Bi4V2O11 in P21 by ML-r2SCAN -> enthalpy of formation -1.85 eV/atom
amorphous Ge14Sn7Te51Se28 by ML-r2SCAN+rVV10 (remark: a learned potential made the glass) -> Young's modulus 18.7 GPa
single-layer MoSe2 on a Mg(0001) electrode by ML-r2SCAN+rVV10 with HSE06 band edges (remark: this method failed a lab check) -> electron Schottky barrier 0.54 eV
YRh2/AlGaN2(000-1) interface by ML-r2SCAN with HSE06 band edges (remark: this method failed a lab check) -> electron Schottky barrier 1.13 eV
Ba8As3PCl4 in R-3m by ML-r2SCAN+rVV10 (remark: without LO-TO splitting) -> maximum zone-center phonon frequency (no LO-TO splitting) 192 cm-1
Fm-3m MgO(100) on Pnma PbBi2S4(001) by ML-r2SCAN+rVV10 with HSE06 band edges -> band offset VBM(MgO) − VBM(PbBi2S4) -0.74 eV
Y4Hf3O12 in P-1, substitutional C impurity at the O site (C_O), under the most favorable growth conditions for the defect by ML-r2SCAN with HSE06 band edges (remark: further charges may be stable) -> energy of defect formation with the Fermi level at the gap centre 3.42 eV
YSn3/BeTe(110) interface by ML-r2SCAN with HSE06 band edges (remark: this method failed a lab check) -> electron Schottky barrier 1.68 eV